Approximate values from a learned model for known or invented materials

With ML-r²SCAN with HSE06 band edges, we obtain for a ruthenium vacancy defect (Va_Ru) in Li2RuVO6 (Pc) (Δμ at the growth limit of lowest defect ΔH_f) (remark: further charges may be stable) a formation energy with Fermi level in mid gap of 4.83 eV.